Neural-network predictions for materials that may not exist.

Calculations on Na2Zn(TaO4)(OH) (P21/c) (at 300 K) with ML-DFT (r2SCAN) yield a 90% quantile of the κL-weighted phonon frequency distribution of 193 1/cm.

Calculations on Cs2Na3Br5 (C2/m) with ML-r²SCAN + SOC yield a spin-orbit-induced spin splitting in the conduction band of 0.0 meV.